Estimates, from a fitted model

Columns: ML-estimated static dielectric constant; ML-estimated average atomic volume [Å³ per atom]; ML-estimated compression modulus [gigapascals]
Cu$_7$Sr$_6$Ge$_2$O$_{17}$, 12, 13.4, 98
K$_{10}$Te$_3$F$_4$, 8, 28, 23.7
Bi$_{0.5}$Y$_{0.5}$SbO$_4$, 20, 13.0, 127
Au$_2$S$_4$O$_{11}$, 6.0, 15.3, 17.4
Al$_6$Cu$_4$O$_{13}$, 10, 9.4, 193
CaSn2O5, 11, 12.9, 142
Co$_2$NbSmO$_6$, 21, 11.6, 156
MoBiAgSO$_8$, 21, 13.5, 61
Ce4Ge2S3O7, 15, 16.6, 104
ScSbO$_4$, 15, 11.5, 201
TeAg$_2$O$_4$, 10, 14.0, 80
LiMg0.93Zn0.07PO4, 7.2, 10.0, 96
CaCd3O4, 16, 13.2, 136
VEuNaO$_4$, 16, 12.8, 101
Mg$_4$GdB$_3$O$_{10}$ (No. 8), 9, 10.2, 139
AgNaLaTaO5, 35, 14.0, 101
Al$_{0.31}$Cr$_{0.69}$CuO$_2$, 10, 10.6, 166
SnO0.97F0.03, 17, 18.2, 32.4
Ba3NdP3O12, 11, 14.7, 80
In$_{0.69}$Sc$_{0.31}$N, 16, 14.2, 141
praseodymium niobate (PrNbO$_4$), 19, 13.6, 132
MnCl$_4$O$_{12}$, 5.8, 14.8, 16.9
HNbGeO$_5$, 18, 12.0, 69
NiTeMoO$_6$, 13, 12.8, 66
ZnSr$_2$Te$_2$O$_7$, 10, 16.4, 50
SmSIrO$_6$ (No. 163), 10, 12.5, 124
W$_3$Fe$_2$O$_8$, 15, 11.2, 154
TiNbNdO$_6$, 35, 12.7, 139
NiBa$_2$Si$_2$O$_7$, 9, 14.6, 96
Be$_2$Pr$_2$S$_5$, 18, 19.1, 78
FeY$_4$TbO$_9$, 16, 13.5, 154
Y$_2$CaO$_4$, 19, 13.8, 121